Machine-learning estimates, not calculations

Formula, Theory, Remark, Ideal work of separation [J m⁻²]
Fd-3m ZnAl2O4(100) on P21/c NdS2(010), ML-predicted r2SCAN+rVV10, -, 1.84
Pm-3m ScPt(110) on F-43m ScAuSn(110), ML-predicted r2SCAN+rVV10, this method failed a lab check: work of separation, 2.65
TiSe(10-10) (P63/mmc) with a Mo(110) (Im-3m) overlayer, ML-predicted r2SCAN+rVV10, -, 2.68
TiAl(101) on MoN(10−11) (δ-MoN structure), ML-predicted r2SCAN+rVV10, "this method has passed no lab check, and failed one on pairs that react", 3.92
Ni(111) (Fm-3m) with a Mo3Ga(110) (Pm-3n) overlayer, ML-predicted r2SCAN+rVV10, -, 4.31
V3Si(111) (Pm-3n) with an Al(111) (Fm-3m) overlayer, ML-predicted r2SCAN+rVV10, -, 3.44
P42/mnm IrO2(100) on Cmcm TiSi2(001), ML-predicted r2SCAN+rVV10, -, 4.16
Rb2Se(111) (Fm-3m) with an YPt3(111) (Pm-3m) overlayer, ML-predicted r2SCAN+rVV10, this method failed a lab check: work of separation, 0.98
TaSe3(001) (P21/m) with a PaIr3(110) (Pm-3m) overlayer, ML-predicted r2SCAN+rVV10, -, 2.33
BaMoO3(111) (Pm-3m) with a ScPd3(111) (Pm-3m) overlayer, ML-predicted r2SCAN+rVV10, -, 3.18
Cu(111) (Fm-3m) with a Cu6Sn5(001) (C2/c) overlayer, ML-predicted r2SCAN+rVV10, -, 2.41
ScCl3(0001) (R-3) with a Cs2GeF6(111) (Fm-3m) overlayer, ML-predicted r2SCAN+rVV10, -, 0.18
CaZn2As2(10-11) (P-3m1) with an AlInN2(100) (Pmc21) [wurtzite (11-20)] overlayer, ML-predicted r2SCAN+rVV10, -, 1.39
Tl2PtCl6(111) (Fm-3m) with an Ag(111) (Fm-3m) overlayer, ML-predicted r2SCAN+rVV10, this method failed a lab check: work of separation, 0.86
SrSn(010) (Cmcm) with a PtCoO2(0001) (R-3m) overlayer, ML-predicted r2SCAN+rVV10, -, 3.14
Ba(110) on top of HfO2(001) (tetragonal zirconia type), ML-predicted r2SCAN+rVV10, this method failed a lab check: a work of adhesion's change between two substrates, 1.27
CaPdF6(11-20) (R-3) with an Au(100) (Fm-3m) overlayer, ML-predicted r2SCAN+rVV10, this method failed a lab check: work of separation, 1
MoO3(100) (Pnma) with a K2Se(111) (Fm-3m) overlayer, ML-predicted r2SCAN+rVV10, -, 0.44
K3Sb(0001) (P63/mmc) with a CoSi2(110) (Fm-3m) overlayer, ML-predicted r2SCAN+rVV10, this method failed a lab check: work of separation, 0.86
Hf5Si3(10-11) (P63/mcm) with a Sb(0001) (R-3m) overlayer, ML-predicted r2SCAN+rVV10, -, 1.99
PtSi(100) (Pnma) with an YSi2(101) (I41/amd) overlayer, ML-predicted r2SCAN+rVV10, -, 2.53
La2O2Se(01-11) (P-3m1) with a SrN6(011) (Fddd) overlayer, ML-predicted r2SCAN+rVV10, -, 0.42
BaTiO3(110) (P4mm) with a LaPd3(100) (Pm-3m) overlayer, ML-predicted r2SCAN+rVV10, this method failed a lab check: work of separation, 1.3
P63/mmc BN(0001) on Pnma Sb2S3(100), ML-predicted r2SCAN+rVV10, -, 0.21